These calculated values have been blurred a little, so none is exact

Within approximate HSE06, the Ca_Y-Ge_Y pair in cubic Y2O3 [Ia-3] (remark: some electrons of Ca_Y–Ge_Y(-3) may be the host's own) is found to have a E(-2/-3) − E_VBM of 5.15 eV.
Within approximate HSE06, the 1NN complex of P at a site normally held by Si with a vacant Zr site in ZrSiO4 [I41/amd] (remark: the host may rearrange around P_Si–v_Zr(+2); a lower state of P_Si–v_Zr(+2) may be missing; the host may rearrange around P_Si–v_Zr(+1); P_Si–v_Zr can rearrange into a lower defect) is found to have a +2/+1 thermodynamic level (from VBM) of 1.14 eV.
A C atom occupying a Ge site next to N in place of one Ge atom in alpha-Ge was studied in approximate HSE06, where its complex binding energy for total charge 0 equals 0.67 eV.
Within approximate HSE06, the V_F-V_F pair in cubic CaF2 is found to have an energy of the +1/0 transition above the valence band top of 7.34 eV.
Within approximate HSE06, In on Ga's site next to interstitial H in zinc-blende GaAs is found to have a charge-neutral pair binding energy of -0.21 eV.
Within approximate HSE06, Li on Al's site next to Li on Al's site in wurtzite AlN [P63mc] (remark: the host may rearrange around Li_Al–Li_Al(0); Li_Al–Li_Al can rearrange into a lower defect) is found to have a charge-conserving binding energy for Li_Al(0) + Li_Al(0) → Li_Al–Li_Al(0) of 0.99 eV.
B on Si's site next to a vacancy of Si in SiGe, ordered as zinc blende (the real alloy is random) was studied in approximate HSE06 (remark: B_Si–v_Si(-3) can rearrange into a lower defect; B_Si–v_Si can rearrange into a lower defect; B_Si(-1) can rearrange into a lower defect), where its binding energy associated with B_Si(-1) + v_Si(-2) → B_Si–v_Si(-3) equals -0.16 eV.
A C_N substitution beside aluminum on the gallium site in wurtzite GaN was studied in approximate HSE06, where its thermodynamic +3/0 level above the valence band equals 0.31 eV.
Interstitial Cr diffusion in MgO [Fm-3m] (rock-salt, charge +3, unpaired electrons: 3) was studied in approximate r2SCAN (remark: 1 of the search's elastic bands or relaxations gave no result, which could hide a lower path; In r2SCAN a form with the displaced host atom further from the guest, or the host further rearranged, lies up to 0.8 eV below the lowest compact form), where its hopping barrier for long-range diffusion (in all three dimensions) equals 0.88 eV.
One Ta atom in place of a host Mo atom with P at a site normally held by S as its nearest neighbour in bulk 2H-MoS2 was studied in approximate HSE06, where its transition level above valence band (0/-1) equals -0.42 eV.
Within approximate r2SCAN, Ni on interstitial sites with charge +2 in bixbyite In2O3 (unpaired electrons: 2) is found to have a migration energy (in all three dimensions) of 1.28 eV.
The Mg_Ga-V_Ga pair in zinc-blende GaP was studied in approximate HSE06 (remark: Mg_Ga–v_Ga(0) can rearrange into a lower defect; Mg_Ga–v_Ga(-1) can rearrange into a lower defect; Mg_Ga–v_Ga can rearrange into a lower defect), where its transition level for 0/-1 relative to the VBM equals 0.36 eV.
Within approximate HSE06, the F_O-V_Si pair in HfSiO4 [I41/amd] (remark: the host may rearrange around F_O–v_Si(0); F_O–v_Si can rearrange into a lower defect) is found to have a transition level below conduction band (0/-3) of 4.54 eV.
Within approximate HSE06, the 1NN complex of a single N atom replacing O with a single In atom replacing Zn in wurtzite ZnO [P63mc] is found to have a binding energy (positive if they attract) (between neutral defects) of 1.87 eV.
Within approximate r2SCAN, vacancy-mediated Y_La (V_La partner) with charge -3 in La2O3 [P-3m1] (hexagonal) is found to have a kinetic barrier to long-range diffusion (within the (0 0 1) plane) of 2.46 eV.
Al on Zr's site next to N on O's site in monoclinic ZrO2 was studied in approximate HSE06 (remark: the host may rearrange around Al_Zr–N_O(0)), where its +2/0 thermodynamic level (from VBM) equals 2.43 eV.